# Approximate values from a learned model (not first-principles results)

Mg15Tl2Cl4F28 [No. 174] by ML-HSE → electronic permittivity 2.3